We used a machine-learned model to estimate what the named method would give for every value below; these are not calculations or measurements. Some random noise has been added.

Estimated relaxed separation work (lower of the values for leaving the impurity on the film or on the substrate) for a layer of Au(001) on a substrate of AlF3(01-12) with oxygen at a coverage of 1/3 ML sandwiched between them (remark: not checked against measurements) (ML-estimated DFT-r2SCAN): 0.24 J/m^2.
The table lists the ML-estimated DFT-r2SCAN work of separation (relaxed separated slabs minus the joined interface, per unit area, with the impurity on its preferred side) for the Cu(001)/Ti-terminated TiB2(0001) interface after the addition of carbon at 10.1 atoms per nm² (remark: not checked against measurements) as 3.2 J/m^2.
Method: ML-estimated DFT-r2SCAN; property: relaxed work of separation (impurity left on the energetically preferred surface); structure: an interface holding a sheet density of 4.5e14 zirconium atoms per cm² between Pt3Sn(111) and CaF2(111) (remark: not checked against measurements); value: about 0.97 J/m^2.
For an interface holding a sheet density of 1.0e15 boron atoms per cm² between Co(0001) and CeO2(111) (remark: this method failed a lab check: a work of adhesion's change between two substrates), we find the ML-estimated r2SCAN+rVV10 work of separation to be about 1.9 J/m^2.
Within the ML-estimated r2SCAN+rVV10 approximation, the relaxed separation work (lower of the values for leaving the impurity on the film or on the substrate) for the Pb(001)/LiNbO3(11-20) stack with 4.9 atoms/nm² of hydrogen between the layers (remark: this method failed a lab check: a work of adhesion's change between two substrates) takes the value about 0.4 J/m^2.
With exchange and correlation described by ML-estimated r2SCAN+rVV10, the work of separation (relaxed separated slabs minus the joined interface, per unit area, with the impurity on its preferred side) for In(101) on B-terminated Mo2B(001) with an amount of magnesium equivalent to 3/4 ML between them (remark: this method has passed no lab check, and failed one on pairs that react) is about 1.90 J/m^2.
When V(110) on Hf-terminated SrHfO3(101) with chlorine at a dose of 1.1e15 cm^-2 trapped beneath the film (remark: not checked against measurements) is treated with ML-estimated DFT-r2SCAN, the relaxed work of separation is about 0.2 J/m^2.
ML-estimated r2SCAN+rVV10 | an overlayer of Pd(111) on baddeleyite-type HfO2(111) with an amount of nitrogen equivalent to 0.40 ML at the buried interface (remark: this method failed a lab check: a work of adhesion's change between two substrates) | work of separation (relaxed, with the impurity staying on whichever surface gives the lower energy) | 0.97 J/m^2
Next is a film of Pt(001) on WO3(001) with 12.9 atoms/nm² of hydrogen at the interface (remark: this method failed a lab check: a work of adhesion's change between two substrates), where ML-estimated r2SCAN+rVV10 puts the impurity-modified work of separation at 0.5 J/m^2.
Our ML-estimated DFT-r2SCAN estimate of the work of separation for the Sn(100)/MoO2(100) interface after the addition of 4.6 atoms/nm² of fluorine (remark: not checked against measurements) is 0.3 J/m^2.
Going by ML-estimated DFT-r2SCAN, the work of separation (relaxed, with the impurity staying on whichever surface gives the lower energy) for the Pd(001)-on-PtCoO2(11-20) interface carrying a sheet density of 6.9e14 fluorine atoms per cm² (remark: not checked against measurements) should be 1.5 J/m^2.
According to ML-estimated r2SCAN+rVV10, the relaxed film-substrate work of separation for Pd(001) on IrO2(110) with 1.08 ML of boron where the two meet (remark: this method has passed no lab check, and failed one on pairs that react) equals 3.2 J/m^2.
Property: relaxed film-substrate work of separation; system: the Sn(100)/Al-terminated V2AlC(0001) interface after the addition of sulfur at 0.58 monolayer coverage (remark: not checked against measurements); ML-estimated DFT-r2SCAN value: 0.1 J/m^2.
